Properties predicted by machine learning for materials that may not exist (not simulated directly):

We ran ML-r2SCAN+rVV10 on 1L-ZrSe2/Ga(010) and found that its W_ad (unrelaxed) is 0.77 J/m^2. We ran ML-r2SCAN+rVV10 on monolayer GaS on Ti(0001) and found that its W_ad (unrelaxed) is 5.99 J/m^2. When monolayer PdS2 on Sb(01-12) is calculated with ML-r2SCAN+rVV10, the W_ad (unrelaxed) is 0.36 J/m^2. When monolayer MoSSe (Se side down) on Pb(111) is calculated with ML-r2SCAN+rVV10, the W_ad (unrelaxed) is 0.42 J/m^2.